Surrogate-model predictions

- ZnTe(110) [F-43m]/CuCrO2(1-102) [R-3m] interface: ML-predicted r2SCAN+rVV10 work of separation 0.76 J/m²
- YPt2(100) [Fd-3m]/NbTe2(20-1) [C2/m] interface: ML-predicted r2SCAN+rVV10 work of separation 1.58 J/m²
- Ag2BaS2(0001) [P-3m1]/SnSb2Te4(0001) [R-3m] interface: ML-predicted r2SCAN+rVV10 work of separation 0.57 J/m²
- Fm-3m Co2MnSi(111) on R-3m NaHoS2(0001): ML-predicted r2SCAN+rVV10 (remark: this method failed a lab check: work of separation) work of separation 1.28 J/m²
- Sc(0001) deposited on Y2Si2O7(111) (thortveitite type): ML-predicted r2SCAN+rVV10 (remark: this method failed a lab check: a work of adhesion's change between two substrates) work of separation 1.7 J/m²
- VB(010) [Cmcm]/AgCu2PS4(010) [Pmn21] interface: ML-predicted r2SCAN+rVV10 (remark: this method failed a lab check: work of separation) work of separation 2.85 J/m²
- W(110) [Im-3m]/SnSe2(0001) [P-3m1] interface: ML-predicted r2SCAN+rVV10 (remark: this method failed a lab check: work of separation) work of separation 3.11 J/m²
- VNi3(001) [I4/mmm]/Co(110) [Fm-3m] interface: ML-predicted r2SCAN+rVV10 work of separation 4.96 J/m²
- AlGaN2(100) [Pmc21] [wurtzite (11-20)]/ZnPtF6(01-12) [R-3] interface: ML-predicted r2SCAN+rVV10 work of separation 1.69 J/m²
- Mo3Ge(111) [Pm-3n]/CaI2(0001) [P-3m1] interface: ML-predicted r2SCAN+rVV10 (remark: this method failed a lab check: work of separation) work of separation 0.49 J/m²
- PtCoO2(11-20) [R-3m]/PdHg(110) [P4/mmm] interface: ML-predicted r2SCAN+rVV10 work of separation 1.76 J/m²
- LiZn(100) [Fd-3m]/LaAlO3(110) [Pm-3m] interface: ML-predicted r2SCAN+rVV10 (remark: this method failed a lab check: work of separation) work of separation 1.11 J/m²